Estimated by a model fitted to DFT

Formula, Space group, Case, Method, Remark, Result
zinc-blende SiC, -, S at a C site next to S on the C site, ML-estimated HSE06, -, pair binding energy at total charge +3 -1.3 eV
monoclinic HfO2, P21/c, Na on Hf's site next to Sr on Hf's site, ML-HSE06, shallow levels aren't counted, ε(0/-1) − E_V 0.88 eV
GeO2, -, "+3 state of diffusing Ga interstitials, rutile", estimated r2SCAN, -, migration enthalpy 0.29 eV
α-Al2O3, -, single La atom replacing Al and one Cl atom in an interstitial position side by side, ML-estimated HSE06, shallow levels aren't counted, (+3/+2) level measured from the valence band maximum 0.16 eV